The numbers that follow are not calculations or measurements: all are machine-learned estimates of what the specified method would give. Some random noise has been added.

With exchange and correlation described by estimated hybrid DFT (HSE06), the binding energy (positive if they attract) (between neutral defects) for Ni at a substitutional site neighboring the O interstitial in Si is about 0.1 eV.
The segregation energy (dopant energy at the best interface site minus that inside the semiconductor) for tellurium on a host lattice site at the interface of SiGe3(001) with an overlayer of amorphous Y0.8Ta0.2O1.7 (remark: an idealized interface; a learned potential made the glass), according to estimated DFT (r2SCAN), is about -1.73 eV.
This section concerns a substitutional selenium atom sitting between the HfGe film and the silicon(111) surface (remark: an idealized interface), whose dopant segregation energy (best interface site relative to the semiconductor interior, negative if the interface is preferred) in estimated DFT (r2SCAN) is about -2.0 eV.
The value we adopt for the estimated r2SCAN+rVV10 work of adhesion (energy per area to part the interface into relaxed surfaces, leaving the impurity where the energy is lower) of an interface holding an amount of phosphorus equivalent to 0.67 ML between nickel(001) and hafnium oxide (001) (baddeleyite type) (remark: this method failed a lab check: a work of adhesion's change between two substrates) is 0.90 J m⁻².
[estimated DFT (r2SCAN)] The segregation energy (negative when the best interface site is more stable than a site inside the semiconductor) for substitutional arsenic on the Si site at the junction of amorphous hafnium titanate and silicon(001) (remark: an idealized interface; a learned potential made the glass) is -0.8 eV.
What does estimated hybrid DFT (HSE06) give for the Eb (positive means attraction) for neutral defects of Mn replacing Al next to Se replacing N (MnAl–SeN) in 2H-AlN? about 1.45 eV.
Property: solute segregation energy (energy with the dopant at its preferred interface site less that with it in the semiconductor); system: a single gallium atom replacing Si at the silicon(110) face beneath a layer of hafnium (remark: an idealized interface); estimated DFT (r2SCAN) value: about -0.9 eV.
System: the Bi_Si substitutional defect at the plane of contact between RhGa (relaxed from COD 1540930) and silicon(111) (remark: an idealized interface); functional: estimated DFT (r2SCAN); segregation energy per atom (most stable interface position minus a position inside the semiconductor): about -1.27 eV.
Within estimated hybrid DFT (HSE06), the total binding energy (energy released on assembling the neutral cluster from isolated neutral defects) for the As3PV complex in diamond cubic silicon (Fd-3m) comes to 7.26 eV.
